Sr$_3$Gd$_4$O$_9$(10-10) surface in R32 by ML-r²SCAN -> occupied surface-state energy referenced to the valence band top 0.236 eV